Machine-learning estimates, not calculations

{"formula": "YCu5 (10-10)/arsenic telluride (100) interface", "xc": "ML-predicted r²SCAN+rVV10", "remark": "this method failed a lab check: work of separation", "separation work [J/m²]": 1.95}
{"formula": "copper (100)/Cr5B3 (101) interface", "xc": "ML-predicted r²SCAN+rVV10", "separation work [J/m²]": 4.16}